hexagonal Ge8H14C5SN6 [P63/mmc]
functional: ML-r²SCAN+rVV10
estimated band gap: 2.61 eV

orthorhombic CsTaOsO6 [Imma]
functional: ML-r2SCAN meta-GGA
estimated band gap: 0.00 eV

Mg3HfIn4 [I4/mmm]
functional: ML-r2SCAN meta-GGA
estimated band gap: 0.00 eV

monoclinic Li3BaRu9 [C2/m]
functional: ML-r2SCAN meta-GGA
estimated band gap: 0.00 eV

trigonal AlRe2O6 [P321]
functional: ML-r2SCAN meta-GGA
estimated band gap: 0.00 eV

monoclinic BaCa2Ga4Si4Ni11 [C2]
functional: ML-r2SCAN meta-GGA
estimated band gap: 0.00 eV

tetragonal W5AuBi [P4/m]
functional: ML-r2SCAN meta-GGA
estimated band gap: 0.00 eV

rhombohedral Nd4Sc3Zn3Ga5Rh2 [R-3m]
functional: ML-r2SCAN meta-GGA
remark: 4f levels left out
estimated band gap: 0.00 eV

orthorhombic CsAlGeO4 [Pna21]
functional: ML-r2SCAN meta-GGA
estimated band gap: 4.75 eV

KB3Se5 [P-1]
functional: ML-r²SCAN+rVV10
estimated band gap: 2.24 eV

CaScSb [P4/nmm]
functional: ML-r²SCAN+rVV10
estimated band gap: 0.00 eV

tetragonal Ba2CoN2 [I4/mmm]
functional: ML-r2SCAN meta-GGA
estimated band gap: 0.52 eV

monoclinic K3YSb2S6 [C2/m]
functional: ML-r²SCAN+rVV10
estimated band gap: 1.87 eV

orthorhombic MoIr5Pd3 [Imm2]
functional: ML-r2SCAN meta-GGA
estimated band gap: 0.00 eV

tetragonal RaCu2O4 [P4/mnc]
functional: ML-r²SCAN+U
estimated band gap: 1.40 eV

rhombohedral Lu10Mo3Pd15CoAl [R3m]
functional: ML-r2SCAN meta-GGA
estimated band gap: 0.00 eV